Read every value below as a machine-learned estimate of what the stated method would give, not as a calculation or measurement. Some random noise has been added.

ML-estimated r2SCAN puts the segregation energy for an interstitial Pt atom at the interface that Ge(110) forms with VSi2 (remark: an idealized interface) at -2.8 eV.
In the case of a substitutional In atom at the interface of amorphous AlO1.29N0.14 on Si(001) (remark: an idealized interface; a learned potential made the glass), the bulk-to-interface segregation energy from ML-estimated r2SCAN is -0.2 eV.
Using ML-estimated r2SCAN, we find that the dopant segregation energy (positive if the dopant prefers the semiconductor interior to every interface site) for an interface between ScNiGa2 and Si(001) containing the Zr interstitial (remark: an idealized interface) is -2.3 eV.
The ML-estimated r2SCAN prediction for the best-site segregation energy of Hf5Si3 on Ge(111) with an extra W atom between lattice sites at the interface (remark: an idealized interface) is -4.84 eV.
The ML-estimated r2SCAN value of the solute segregation energy (energy with the dopant at its preferred interface site less that with it in the semiconductor) for Cl at an interstitial site at the interface of Si(110) with an overlayer of Al (remark: an idealized interface) is -3.5 eV.
The segregation energy (final minus initial energy as the dopant leaves the semiconductor interior for the best interface site) for Au at an interstitial site at the junction of Ti2N and Ge(111) (remark: an idealized interface), according to ML-estimated r2SCAN, is about -1.5 eV.
Using ML-estimated r2SCAN, we find that the segregation energy (energy change on moving the dopant from inside the semiconductor to its most stable interface site) for an interface between CuAl (relaxed from COD 9017528) and Si(001) containing Cr at an interstitial site (remark: an idealized interface) is -1.6 eV.
Modelling amorphous Sc0.9Si0.1O1.55 on Ge(001) with Mg on the Ge sublattice at the interface (remark: an idealized interface; a learned potential made the glass) with ML-estimated r2SCAN, one finds that the interface segregation energy (referenced to the dopant inside the semiconductor, negative if the best interface site attracts it) is about -2.5 eV.
Estimated solute segregation energy (energy with the dopant at its preferred interface site less that with it in the semiconductor) for the C-on-Si substitution at the interface that Si(001) forms with amorphous Zr0.7La0.3O1.85 (remark: an idealized interface; a learned potential made the glass) (ML-estimated r2SCAN): -0.7 eV.
In this work, the dopant segregation energy (best interface site relative to the semiconductor interior, negative if the interface is preferred) for substitutional B placed at the Sc2Pt-on-Si(001) interface (remark: an idealized interface) at the ML-estimated r2SCAN level is -1.4 eV.
Evaluating the dopant segregation energy (positive if the dopant prefers the semiconductor interior to every interface site) for Te on the Si sublattice at the interface that SiGe(001) forms with Ni3Si (Cu3Au type) (remark: an idealized interface) with ML-estimated r2SCAN gives -2.1 eV.
Note on the C_Ge substitutional defect in the interfacial region of Zr5Si3/Ge(110) (remark: an idealized interface): segregation energy (energy change on moving the dopant from inside the semiconductor to its most stable interface site) with ML-estimated r2SCAN is -0.68 eV.
For the CaSi/Si(110) heterointerface hosting an interstitial Fe atom (remark: an idealized interface), we find the ML-estimated r2SCAN segregation energy (negative when the best interface site is more stable than a site inside the semiconductor) to be about -1.5 eV.
For the Nb interstitial at the interface of Cr3Si (A15) on Si(001) (remark: an idealized interface), the interfacial segregation energy expected from ML-estimated r2SCAN is -2.0 eV.
For interstitial Nb at the interface that Ge(001) forms with TiSi2 (remark: an idealized interface), the ML-estimated r2SCAN interface segregation energy (referenced to the dopant inside the semiconductor, negative if the best interface site attracts it) is about -3.3 eV.
The ML-estimated r2SCAN functional places the segregation energy for an extra Zr atom between lattice sites at the buried interface of LaC2-covered Si(001) (remark: an idealized interface) at -0.96 eV.
